Estimates, from a fitted model

Columns: ML-estimated Debye temperature θ_D [K]; ML-estimated room-temperature thermal conductivity [W/(cm K)]; ML-estimated atomic volume Ω [Å³]; ML-estimated linear thermal expansion coefficient [10⁻⁶/K]; ML-estimated compression modulus [GPa]
TaCoO(AsO4) 362, 0.022, 12.87, 9, 89
Cr11Sb10 320, 0.19, 19.75, 11, 77
ZrTiWN3 575, 0.14, 10.55, 8, 291
VCrCuO 407, 0.064, 11.10, 12, 156
Ge0.27PtSi0.73 298, 0.21, 15.23, 13, 187
SrTiCuS3 309, 0.009, 19.25, 16, 61
ZnNi3P 331, 0.16, 11.72, 13, 160
Ca2Ga0.8Au0.2C 342, 0.023, 21.8, 14, 59